Estimates for ideal, clean interfaces

Formula, Method, Remark, Work of interfacial separation [J/m2]
W2C (101) on InSe (0001) [P63/mmc], estimated r²SCAN+rVV10, this method failed a lab check: work of separation, 1.71